Properties predicted by machine learning for possibly hypothetical materials (not calculations):

Within ML-r²SCAN, Sc$_{4}$IrPd$_{3}$ (space group Pmmm, No. 47) is found to have an interband ε2 (1.25 eV) of 14.1. Ag5In2Al4 (space group C2/m) was studied in ML-r²SCAN, where its interband ε2 (1.25 eV) equals 47.8. Within ML-r²SCAN, Ce3Cu2Ru6Au4 (space group Imm2) is found to have an interband ε2 (1.25 eV) of 44.7. Within ML-r²SCAN, Dy3Ru2Ge3 (space group Cmcm) is found to have an interband ε2 (1.25 eV) of 22.7. Th2GeSe (space group R-3m) was studied in ML-r2SCAN+rVV10, where its interband ε2 (1.25 eV) equals 5.00. Within ML-r²SCAN, Mg$_{3}$ZrPd$_{2}$Sn$_{3}$ (space group P$\bar{6}$2m, No. 189) is found to have an interband ε2 (1.25 eV) of 25.7. Within ML-r²SCAN, MgPtAl$_{2}$ (space group C222$_{1}$, No. 20) is found to have an interband ε2 (1.25 eV) of 30.7. Within ML-r²SCAN, SrIr$_{2}$Sb (space group Pnma, No. 62) is found to have an interband ε2 (1.25 eV) of 25.3. V$_{5}$Al$_{17}$ (space group I4/mmm, No. 139) was studied in ML-r²SCAN, where its interband ε2 (1.25 eV) equals 29.0. Within ML-r²SCAN, Ba$_{4}$NiAl$_{3}$ (space group Pmm2, No. 25) is found to have an interband ε2 (1.25 eV) of 18.4. ordered Zr$_{0.5}$Ti$_{0.5}$Rh$_{2}$Ga (space group P4/mmm, No. 123) was studied in ML-r²SCAN, where its interband ε2 (1.25 eV) equals 18.5. Within ML-r²SCAN, Ba$_{10}$Zn$_{5}$Ni$_{14}$Ir$_{21}$ (space group Immm, No. 71) is found to have an interband ε2 (1.25 eV) of 34.3. HfRh$_{3}$Zn$_{2}$ (space group P4/mmm, No. 123) was studied in ML-r²SCAN, where its interband ε2 (1.25 eV) equals 25.3. Zr$_{2}$NbCr$_{14}$Cu (space group P4/nmm, No. 129) was studied in ML-r²SCAN, where its interband ε2 (1.25 eV) equals 31.0. Fe$_{5}$W$_{4}$Ca (space group P4/mmm, No. 123) was studied in ML-r²SCAN, where its interband ε2 (1.25 eV) equals 37.3. Within ML-r²SCAN, TmZnSc (space group P63/mmc) is found to have an interband ε2 (1.25 eV) of 29.8. Zr$_{2}$Sn$_{3}$ (space group Cmcm, No. 63) was studied in ML-r²SCAN, where its interband ε2 (1.25 eV) equals 30.9. Within ML-r²SCAN, W$_{4}$CoSi (space group P4/mcc, No. 124) is found to have an interband ε2 (1.25 eV) of 35.2. CrNiBeFe (space group P$\bar{6}$m2, No. 187) was studied in ML-r²SCAN, where its interband ε2 (1.25 eV) equals 37.3. Within ML-r²SCAN, Ni2FeSn (space group Fm-3m) is found to have an interband ε2 (1.25 eV) of 13.8. Within ML-r²SCAN, Au2HfGa6 (space group P6/mmm) is found to have an interband ε2 (1.25 eV) of 49.2. Within ML-r²SCAN, Y$_{2}$NbIn (space group Fm$\bar{3}$m, No. 225) is found to have an interband ε2 (1.25 eV) of 28.3. Within ML-r²SCAN, GaFe$_{4}$BiMo$_{2}$ (space group Fm$\bar{3}$m, No. 225) is found to have an interband ε2 (1.25 eV) of 37.1. CuNi3AgAs6Pt3 (space group Amm2) was studied in ML-r²SCAN, where its interband ε2 (1.25 eV) equals 30.3.